# Neural-network predictions for possibly hypothetical materials (not simulated directly)

Formula & Symmetry & System & Theory & Remark & Result \\
\hline
Ge2CN4(100) (Aea2) with an In(101) overlayer & - & - & ML-r2SCAN+rVV10 with HSE06 band edges & this method failed a lab check & φBp 2.23 eV \\
WRuB & Pnma & - & ML-r²SCAN & - & 11 component of the elastic stiffness tensor in Voigt notation 519 GPa \\
MgSr3Se4 & P-43m, #215 & - & ML-HSE06 & - & predicted band gap with SOC 3.09 eV \\
Pd2NiAl & C2, #5 & - & ML-r²SCAN & - & maximum plasma frequency 4.19 eV \\
Ba2WS5 & Pnma, #62 & at a temperature of 300 K & ML-r²SCAN & - & tunnelling contribution as a percentage of thermal conductivity 20.0 \\
NiP3O8 & C2/m, #12 & - & ML-r2SCAN shifted to the HSE06 gap & - & νd 73 \\
Cs2SeI4 & I4/mmm & - & ML-r2SCAN+rVV10 & - & energy offset of the second conduction band from the first 0.81 eV \\
Sr2Au2Zn & C2/c, #15 & - & ML-r²SCAN & - & reflectance (λ = 550 nm) 66.6 % \\
ScMn3Al4O12 & Im-3, #204 & - & ML-r2SCAN+U & - & largest local spin moment inside an integration sphere 3.48 Bohr magnetons \\
Cs2UPuO6 & Fm-3m, #225 & - & ML-r2SCAN shifted to the HSE06 gap & - & optical absorption edge at 10 μm⁻¹ (direct transitions only) 3.67 eV \\
CaAg4Ga & F-43m, #216 & - & ML-r²SCAN & - & interconnect figure of merit ρλ 13.2 ×10⁻¹⁶ Ω m² \\
Ta2Pd9Mg & P4/mmm, #123 & - & ML-r²SCAN & - & dip reflectance 58.1 % \\
NaCaHgBrCl4 & P-1 & - & ML-r2SCAN+rVV10 & - & magnetic moment per atom 0.000 μB/atom \\
Ba2MgWO6(110)/La2Zr2O7(110) & - & - & ML-r2SCAN+rVV10 & - & interface dipole (ID) 0.38 eV \\
C3H6NaClN4 & Pnma & - & ML-r2SCAN+rVV10 & - & longitudinal sound velocity 4.21 km/s \\
ordered BaAl2Te1.6S2.4 & I422, #97 & - & ML-r²SCAN & - & predicted band gap volume deformation potential 0.54 eV \\
ordered MnCoSnGa0.5Al0.5 & P-4m2, #115 & - & ML-r²SCAN & - & DOS(EF) 0.365 per eV per atom \\
La2WO6 & Pmn2_1, #31 & Yb_{La} defect, in the growth limit that most favours this defect & ML-r2SCAN with HSE06 band edges & further charges may be stable & E_form at the VBM (q = 0) 0.05 eV \\
CaCd3O4 & Cm & at 300 K & ML-r²SCAN & - & κph ∥ c 8.4 W/(m·K) \\
Cmcm ZrGe2(010) on I4/mcm Hf2Si(101), fit 2 & - & - & ML-r2SCAN+rVV10 & - & work function of the film minus that of the substrate 1.16 eV \\
HfMgFe3Br6Cl8 & C2/m, #12 & - & ML-r2SCAN+U & - & spacing between the uppermost valence band and the next one of like spin 0.098 eV \\
Ga0.375In0.625As/Al0.6875Ga0.3125As0.8125Sb0.1875 heterostructure, coherently strained to (001)-oriented GaAs & - & - & ML-HSE06 + SOC & - & predicted band gap of the first layer 0.59 eV \\
Be3ScN3 & Pmn2_1, #31 & - & ML-r²SCAN & - & predicted direct gap Eg^dir 2.74 eV \\
NbMnIr2 & P4/mmm, #123 & - & ML-r²SCAN & - & average sound velocity 3.07 km/s \\